Machine-learning estimates, not calculations

ML-predicted HSE06 gives a complex of one W atom in place of a host Hf atom and a single C atom replacing Hf at nearest-neighbour separation in polar orthorhombic HfO2 a pair binding energy for a Fermi level at the conduction band's bottom of -1.33 eV.
ML-HSE06 gives C on B's site next to Mg on B's site in c-BN a binding energy (positive if they attract) (Fermi level at the conduction band's bottom) of 0.34 eV.
ML-HSE06 gives a S_O substitution next to a S_O substitution in alpha-quartz GeO2 (P3121) a defect-pair binding energy for S_O(+1) + S_O(+1) → S_O–S_O(+2) of 1.43 eV.
ML-predicted HSE06 gives the Bi_Si-Sc_Si complex in 4H-SiC a complex binding energy with E_F at the conduction band's bottom of -0.28 eV.
estimated HSE06 gives the Ga_i-N_i pair in β-Ga2O3 (C2/m) a binding energy when E_F lies at the host's own trapped hole's level of -1.83 eV.
ML-estimated HSE06 gives Ag on Si's site next to interstitial C in silicon a stabilization energy of the pair in Ag_Si(0) + C_i(+1) → Ag_Si–C_i(+1) of 1.38 eV.
ML-predicted HSE06 gives the nearest-neighbour pair of a single P atom replacing La and B at a site normally held by La in hexagonal La2O3 (P-3m1) an energy released by the reaction B_La(+1) + P_La(+2) → B_La–P_La(+3) of 0.66 eV.
ML-estimated HSE06 gives the Co_i-Cr_i pair in zinc-blende GaAs a binding energy evaluated at mid-gap of 0.06 eV.
ML-HSE06 gives an extra Cu atom between lattice sites in the first coordination shell of the Ge-on-Si substitution in alpha-quartz SiO2 a binding energy with pair and constituents neutral of 1.27 eV.
estimated HSE06 gives interstitial Fe next to interstitial Mn in 2H-WSe2 a binding energy (positive if they attract) (between neutral defects) of 0.46 eV.
surrogate HSE06 gives substitutional silicon on the gallium sublattice next to an extra, interstitial copper atom in zinc-blende GaP (F-43m) an energy gain upon Si_Ga(+1) + Cu_i(-1) → Si_Ga–Cu_i(0) of 0.85 eV.
ML-HSE06 gives the C_O-Mn_Zn complex in zincite (ZnO) a binding energy (positive if they attract) (C_O(+2) + Mn_Zn(0) → C_O–Mn_Zn(+2)) of 1.17 eV.
estimated HSE06 gives a single B atom replacing Ga as a nearest neighbour of substitutional Te on the N site in wurtzite GaN (P63mc) a binding energy (positive if they attract) (Fermi level at the valence band's top) of 1.41 eV.
ML-HSE06 predicts that a complex of S substituting for O and substitutional Ta on the Zr sublattice in baddeleyite (ZrO2) has a binding energy evaluated at the host's own trapped hole's level of -1 eV.
ML-predicted HSE06 gives Ti in place of one Mo atom beside Mg on the Mo site in 2H-MoS2 a pair binding energy (Mg_Mo(-2) + Ti_Mo(-1) → Mg_Mo–Ti_Mo(-3)) of -0.37 eV.
surrogate HSE06 gives the C_Se-V_Zn pair in cubic ZnSe a neutral-state association energy of 1.66 eV.